Properties predicted by machine learning for materials that may not exist (not calculations):

Q: What does ML-HSE give for the (110) face of LiTiNbO5 (space group Pnma) (from the bulk band edges)?
A: The ionization energy is 8.15 eV.

Q: What does ML-HSE give for the (001) face of Ca3Ta2O8 (space group I41/a) (from the bulk band edges)?
A: The ionization energy is 7.75 eV.

Task: estimate the ML-HSE result for the (11-1) face of chromic chloride (space group Cc) (from the bulk band edges).
Answer: ionization energy 8.63 eV

Q: What does ML-HSE give for the (01-12) face of Rb2Mn3Tl4V3F24 (space group R-3m) (from the bulk band edges)?
A: The ionization energy is 6.46 eV.

Q: What does ML-r²SCAN give for the (010) face of La2O2(O2) (space group C2/m) (from the bulk band edges)?
A: The ionization energy is 4.35 eV.

Task: estimate the ML-HSE result for the (110) face of Na3VSe2S2 (space group Cmm2) (from the bulk band edges).
Answer: ionization energy 5.41 eV

Q: What does ML-HSE give for the (10-14) face of calcium zirconium borate (space group R-3c) (from the bulk band edges)?
A: The ionization energy is 8.15 eV.

Task: estimate the ML-HSE result for the (21-31) face of AlSi8As (space group R3m) (from the bulk band edges).
Answer: ionization energy 5.21 eV